Estimated by a model fitted to DFT

The Ga_N-Zr_Al pair in wurtzite AlN was studied in ML-predicted HSE06, where its binding energy, neutral complex from neutral partners equals 2.4 eV.

Y on In's site next to interstitial H in InGaZnO4 (P2/m) (an ordered alloy) was studied in estimated HSE06, where its binding energy of the pair in charge state +1 equals 0.17 eV.

Within ML-estimated HSE06, P on the Hf site beside an As_Hf substitution in monoclinic HfO2 (P21/c) is found to have a binding energy (positive if they attract) (As_Hf(+1) + P_Hf(+1) → As_Hf–P_Hf(+2)) of 0.57 eV.

The Ca_Sc-Co_i pair in cubic Sc2O3 (Ia-3) was studied in ML-predicted HSE06, where its binding energy with pair and constituents neutral equals 4.61 eV.

Within estimated HSE06, an Ag atom occupying an In site paired with interstitial Li in bixbyite In2O3 (Ia-3) is found to have a binding energy associated with Ag_In(+1) + Li_i(+1) → Ag_In–Li_i(+2) of -0.06 eV.

Ca occupying one Ga site paired with Si at a site normally held by Ga at nearest-neighbour distance in zinc-blende GaAs was studied in surrogate HSE06, where its pair binding energy (Ca_Ga(-1) + Si_Ga(+1) → Ca_Ga–Si_Ga(0)) equals 0.38 eV.

Within ML-estimated HSE06, the Ag_W-As_S complex in 2H-WS2 is found to have a pair binding energy (Ag_W(0) + As_S(0) → Ag_W–As_S(0)) of 0.72 eV.

Within estimated HSE06, Cu on Si's site next to P on C's site in 4H-SiC is found to have a binding energy for E_F pinned at the conduction band's bottom of 2.01 eV.

The P_N-Mn_i pair in β-Si3N4 was studied in ML-estimated HSE06, where its binding energy associated with P_N(+1) + Mn_i(+2) → P_N–Mn_i(+3) equals 0.59 eV.

Within ML-predicted HSE06, a Cr_i interstitial beside scandium replacing a hafnium atom in HfZrO4 (Pc) (an ordered alloy) is found to have a binding energy (positive if they attract) (Sc_Hf(-1) + Cr_i(-1) → Sc_Hf–Cr_i(-2)) of 0.04 eV.

The Sn-on-Ga substitution and an interstitial Na atom on neighbouring sites in wurtzite GaN was studied in surrogate HSE06, where its binding energy for Sn_Ga(+1) + Na_i(+1) → Sn_Ga–Na_i(+2) equals -0.45 eV.

Within ML-HSE06, Sn on Si's site next to Y on Si's site in hafnon (HfSiO4) is found to have a fixed-charge binding energy for Sn_Si(0) + Y_Si(-1) → Sn_Si–Y_Si(-1) of -0.05 eV.

Within ML-estimated HSE06, the Cr_i defect directly beside Sb at a site normally held by Si in c-Si is found to have a pair binding energy at total charge +2 of -0.36 eV.

Within surrogate HSE06, C on the O sublattice next to the Ni-on-Zn substitution in wurtzite ZnO (P63mc) is found to have a binding energy of the 0 complex of 0.53 eV.

Within ML-estimated HSE06, Ge on B's site next to interstitial H in h-BN (P63/mmc) is found to have an energy lowering upon pairing, Ge_B(+1) + H_i(+1) → Ge_B–H_i(+2) of -0.7 eV.

Within ML-predicted HSE06, the Cu_Mg substitutional defect in the first coordination shell of Sc at a site normally held by Mg in rock-salt MgO is found to have an energy released by the reaction Cu_Mg(-1) + Sc_Mg(+1) → Cu_Mg–Sc_Mg(0) of 0.61 eV.

Within ML-predicted HSE06, the first-neighbour pair formed by the Re_Sn substitutional defect and a single Ta atom replacing Sn in cassiterite (SnO2) is found to have an energy released by the reaction Re_Sn(+2) + Ta_Sn(+1) → Re_Sn–Ta_Sn(+3) of -0.54 eV.

Within surrogate HSE06, Br on O's site next to Zn on Ga's site in β-Ga2O3 is found to have a E_B (neutral) of 4.1 eV.

A single K interstitial and the P_Si substitutional defect on neighbouring sites in quartz (SiO2) (P3221) was studied in ML-estimated HSE06, where its binding energy of the complex formed via P_Si(-1) + K_i(+1) → P_Si–K_i(0) equals 2.17 eV.

A complex of Be replacing a Zr atom and a F_O substitution in monoclinic ZrO2 was studied in ML-predicted HSE06, where its binding energy of the complex formed via Be_Zr(-2) + F_O(+1) → Be_Zr–F_O(-1) equals 1.01 eV.

Within ML-predicted HSE06, Ti in place of one Zr atom next to a H_i interstitial in ZrSiO4 (I41/amd) is found to have a complex binding energy for total charge -3 of -0.5 eV.

Cl replacing a S atom next to an extra, interstitial Be atom in 2H-MoS2 was studied in ML-HSE06, where its fixed-charge binding energy (q = +2) equals -0.11 eV.

Within ML-HSE06, the nearest-neighbour pair of one Li atom in place of a host Al atom and Si at a site normally held by Al in α-Al2O3 (R-3c) is found to have a binding energy (positive if they attract) (Li_Al(-1) + Si_Al(+1) → Li_Al–Si_Al(0)) of 0.79 eV.

The F_Te-Cr_i pair in zinc-blende CdTe (F-43m) was studied in estimated HSE06, where its pair binding energy for a Fermi level at mid-gap equals 0.28 eV.